formula, symmetry, functional, remark, result
SrCdMnCl6, P-31c, ML-r²SCAN+U+rVV10, -, formation energy with SOC -2.0 eV atom⁻¹
C19H20INO3, P-1, ML-r²SCAN+rVV10, -, "predicted direct band gap deformation potential ∂Eg,dir/∂ln V 0.9 eV"
Ba3Se2S, P-3m1, ML-r²SCAN+rVV10 and r²SCAN, -, polaron binding energy for holes 73 meV
Ti(SeO3)2, P2_1/c, ML-r²SCAN+U shifted to the HSE06 gap, -, predicted offset of the absorption onset above the band gap 0.20 eV
Ba2Zn2Pt, C2/m, ML-r2SCAN meta-GGA, "probably metallic, and in good metals electrons carry most of the heat", lower limit of lattice thermal conductivity 0.30 W/m·K
NaTi2PaO8, P21, ML-r²SCAN shifted to the HSE06 gap, -, absorption coefficient at 589 nm from direct transitions 0 per μm
MgTiSe3, Cmc2_1, ML-r²SCAN with spin–orbit coupling, -, conduction-electron spin splitting 0 meV
BaPdGa2Mn, I4mm, ML-r2SCAN meta-GGA, -, absorption cross section per unit volume of a small sphere in water from 400 to 700 nm 24 μm²/μm³
lanthanum vanadate, I4_1md, ML-r2SCAN meta-GGA, -, effective hole mass parallel to the ab plane 2.9 m_0
Fe3Sb4, R-3m, ML-r2SCAN meta-GGA, -, solar-weighted absorptance of an optically thick sample 40 %
Tl4RuRh, P4/mmm, ML-r2SCAN meta-GGA, -, imaginary dielectric function ε2(633 nm) 21
YScO2S, P4mm, ML-r2SCAN meta-GGA, -, electronic polarizability αe 11 Å³ per formula unit